Rough figures, taken from calculations and perturbed at random.

As for the Si<sub>0.75</sub>Ge<sub>0.25</sub>/Si(110) heterostructure with an interfacial Ge or Si atom replaced by Sn (1.19×10¹⁴/cm²) (remark: the alloy is an ordered stand-in), the solute segregation energy ΔE<sub>seg</sub> referenced to a bulk-like site in Si with approximate HSE06 comes out at about 0.00 eV.
Result for B_Ga at the InAs/GaSb(001) interface (0.66×10¹⁴/cm²), approximate r2SCAN level, dopant energy at the interface relative to that in bulk GaSb: about 0.0 eV.
The approximate HSE06 prediction for the dopant energy at the interface relative to that in bulk GaN of Fe in place of Al or Ga at the interface of AlN on GaN(0001) (2.85×10¹⁴ per cm²) is -0.13 eV.
The dopant energy at the interface relative to that in bulk InP obtained with approximate HSE06 for C in place of As or P at the interface of In0.5Ga0.5As on InP(001) (1.43×10¹⁴ per cm²) is about -0.29 eV.
The dopant energy at the interface relative to that in bulk Si<sub>0.75</sub>Ge<sub>0.25</sub> obtained with approximate r2SCAN for the Si<sub>0.75</sub>Ge<sub>0.25</sub>/Si(001) heterostructure with an interfacial Ge or Si atom replaced by S (1.69×10¹⁴/cm²) (remark: the alloy is an ordered stand-in) is 0.01 eV.
The short answer is that the approximate r2SCAN solute segregation energy ΔE<sub>seg</sub> referenced to a bulk-like site in Si for interfacial F_i in GaP/Si(001) (1.69×10¹⁴/cm²) is about -0.4 eV.
If approximate r2SCAN is used for the Be-for-Al or Be-for-Ga substitution at the heterointerface of Al<sub>0.25</sub>Ga<sub>0.75</sub>N on (0001)-oriented GaN (2.85×10¹⁴/cm²), the resulting dopant energy at the interface relative to that in bulk Al<sub>0.25</sub>Ga<sub>0.75</sub>N is 0.0 eV.
Approximate r2SCAN predicts the solute segregation energy ΔE<sub>seg</sub> referenced to a bulk-like site in Ge for interstitial Cu at the Ge/Si(111) interface (1.95×10¹⁴/cm²) (remark: another sort of site lies lower) to be -0.62 eV.
As for Cd in place of Ga or In at the interface of In0.5Ga0.5As on InP(001) (1.43×10¹⁴ per cm²), the dopant energy at the interface relative to that in bulk InP with approximate r2SCAN comes out at -0.2 eV.
The approximate r2SCAN dopant energy at the interface relative to that in bulk Si<sub>0.75</sub>Ge<sub>0.25</sub> for Cl as an interstitial at the interface of Si0.75Ge0.25 on Si(110) (1.19×10¹⁴ per cm²) (remark: the alloy is an ordered stand-in) is 0.0 eV.
